Every entry in this file is a machine-learned estimate of what the listed functional would return, not a calculated or measured result. Some random noise has been added.

As for a pair made of a Ni-for-Si substitution and a Sb-for-Ge substitution in zincblende Si0.5Ge0.5 (ordered mixed crystal), the E_b for neutral defects (isolated defects minus complex) with ML-predicted HSE06 comes out at 1.61 eV.
In the ML-predicted r2SCAN description of the N-on-Si substitution at the boundary between Si(111) and a film of Pd (remark: an idealized interface), the segregation energy per atom (most stable interface position minus a position inside the semiconductor) is -2.4 eV.
For the interface segregation energy (referenced to the dopant inside the semiconductor, negative if the best interface site attracts it) of HfO₂ on Ge(100) with substitutional N at the interface (remark: an idealized interface; a learned potential made the glass), ML-predicted r2SCAN yields about -1.7 eV.
Estimated relaxed work of separation for W(110) deposited over 11.7 atoms of F per square nanometre on bixbyite-type Sc₂O₃(110) (remark: not checked against measurements) (ML-predicted r2SCAN): about 1.0 J/m2.
As for Co(0001) on orthorhombic perovskite-type LaScO₃(100) with 9.5e14 atoms/cm² of B where the two meet (remark: not checked against measurements), the relaxed separation work (lower of the values for leaving the impurity on the film or on the substrate) with ML-predicted r2SCAN comes out at 1.5 J/m2.
Turning to As-site O adjacent to B-site Cu in zinc-blende BAs, the ML-predicted HSE06 complex binding energy (positive if bound) for neutral defects amounts to about 2.3 eV.
With ML-predicted HSE06, the binding energy (neutral pair relative to its separate neutral parts, positive if bound) for an adsorbed S atom adjacent to an adsorbed Cu atom in monolayer MoSe₂ is 1.85 eV.
For interstitial Na at the boundary between Si(111) and a film of Yb (remark: an idealized interface), we find the ML-predicted r2SCAN interface segregation energy (referenced to the dopant inside the semiconductor, negative if the best interface site attracts it) to be -1.61 eV.
For the best-site segregation energy (interface minus semiconductor interior) of the O_i defect at the interface of Si(111) with an overlayer of Sr (fcc) (remark: an idealized interface), ML-predicted r2SCAN yields -1.24 eV.
Turning to the TiN(001)/Zr-terminated orthorhombic perovskite-type SrZrO₃(010) boundary decorated with N at 0.47 monolayer coverage (remark: this method failed a lab check: a work of adhesion's change between two substrates), the ML-predicted r2SCAN+rVV10 relaxed work of adhesion amounts to 0.3 J/m2.
Evaluating the E_bind (positive = bound) for neutral pair from neutral constituents for a Bi–C defect pair (Bi_N–C_Ga) in wurtzite GaN with ML-predicted HSE06 gives 2.0 eV.
With ML-predicted HSE06, the total cluster binding energy for a vacant site bordered by one Sb and three S in substitutional positions in α-germanium (remark: all defects neutral) is 7.9 eV.
The ML-predicted HSE06 prediction for the incremental interstitial binding energy of the complex formed when the F interstitial joins the vacancy-centred Al2V cluster in silicon (remark: all defects neutral) is 3.2 eV.
System: Ge on Al's site next to interstitial Ti in theta-Al2O3 (C2/m); functional: ML-predicted HSE06; binding energy of the complex (neutral defects, positive means attraction): 2.06 eV.
For a system consisting of Ni(111) on cubic perovskite-type KTaO₃(110) with B at a dose of 1.3e15 cm^-2 between them (remark: not checked against measurements), the ML-predicted r2SCAN relaxed interfacial work of separation is 1.4 J/m2.
The ML-predicted HSE06 number for the sequential binding energy (energy with which the preformed neutral cluster holds one further neutral interstitial) of one F atom in an interstitial position added to the vacancy-dopant cluster Se4V in Si is about 1.6 eV.
The entry for the Mn–Cr complex (Mn_Cu–Cr_i) in cuprite (Cu2O) records the ML-predicted HSE06 E_bind (energy released on pairing) for neutral defects as 2.89 eV.
For an As substitutional on S paired with Pd at an interstitial site in 2H-tungsten disulfide (P6_3/mmc), the ML-predicted HSE06 E_b for neutral pair from neutral constituents (isolated defects minus complex) is about 1.8 eV.
